Estimates for ideal, clean interfaces

With ML-estimated r²SCAN+rVV10, we obtain for a TiB(001)/ZrTe(10-10) junction a W_sep of 1.56 J/m². With ML-estimated r²SCAN+rVV10, we obtain for P63/mmc Ta3AlC2(0001) on I41/amd MoB(001) a W_sep of 5.83 J/m². Calculations on Fm-3m Cu(100) on Pm-3m ScPd3(100) with ML-estimated r²SCAN+rVV10 yield a W_sep of 3.34 J/m². Calculations on a body-centered cubic W(111)/LaPt2(100) junction with ML-estimated r²SCAN+rVV10 yield a W_sep of 3.51 J/m². Calculations on a hexagonal YSi2(10-10)/SnO2(101) junction with ML-estimated r²SCAN+rVV10 (remark: this method failed a lab check: work of separation) yield a W_sep of 2.21 J/m². Calculations on a Nb3Si2(100)/Pt(100) junction with ML-estimated r²SCAN+rVV10 yield a W_sep of 5.59 J/m². Calculations on a PtCoO2(01-12)/Pd3Te2(110) junction with ML-estimated r²SCAN+rVV10 yield a W_sep of 1.49 J/m². Calculations on a Ca3SnO(110)/CsCl(110) junction with ML-estimated r²SCAN+rVV10 yield a W_sep of 0.41 J/m². With ML-estimated r²SCAN+rVV10, we obtain for a ZrIr3(100)/LaRh(010) junction a W_sep of 4.04 J/m². With ML-estimated r²SCAN+rVV10, we obtain for a t-HfO2(100)/Y3GaO6(110) junction a W_sep of 2.12 J/m². Calculations on Fd-3m LaPt2(111) on P63/mmc La(0001) with ML-estimated r²SCAN+rVV10 yield a W_sep of 2.56 J/m². With ML-estimated r²SCAN+rVV10, we obtain for a Fe(110)/GaAs(111)B junction (remark: this method failed a lab check: work of separation) a W_sep of 2.62 J/m².